Estimated by a model fitted to DFT

| Compound | Theory | Remark | Work of separation [J/m²] |
|---|---|---|---|
| TiSe(10-10) (P6_3/mmc) deposited on Au(100) (Fm-3m) | ML-r2SCAN+rVV10 | - | 1.46 |
| P6/mmm MgB2(10-10) on Immm Ti3B4(001) | ML-r2SCAN+rVV10 | - | 5.06 |
| HfMo2(110) (Fd-3m) deposited on TaRu(101) (P4/mmm) | ML-r2SCAN+rVV10 | - | 5.01 |
| CuAlSe2(110) (I-42d) deposited on MoO3(100) (Pnma) | ML-r2SCAN+rVV10 | - | 0.64 |
| Mo(110) (Im-3m) deposited on DyH2(110) (Fm-3m) | ML-r2SCAN+rVV10 | - | 2.52 |
| CoGa3(001) (P4_2/mnm) deposited on TbTe(100) (Fm-3m) | ML-r2SCAN+rVV10 | - | 1.64 |
| I41/a CaZnF4(101) on P-3m1 La2O2S(01-11) | ML-r2SCAN+rVV10 | - | 0.95 |
| CoSi2(110) (Fm-3m) deposited on TbZn(110) (Pm-3m) | ML-r2SCAN+rVV10 | - | 2.99 |
| MgTe2(100) (Pa-3) deposited on SrCl2(110) (Fm-3m) | ML-r2SCAN+rVV10 | - | 0.25 |
| Ni3B(010) (Pnma) deposited on TaB(001) (Cmcm) | ML-r2SCAN+rVV10 | - | 6.05 |
| PdTe(10-10) (P6_3/mmc) deposited on NaMgAs(101) (P4/nmm) | ML-r2SCAN+rVV10 | this method failed a lab check: work of separation | 0.65 |
| NiB(111) (Cmcm) deposited on V3B2(201) (P4/mbm) | ML-r2SCAN+rVV10 | - | 4.57 |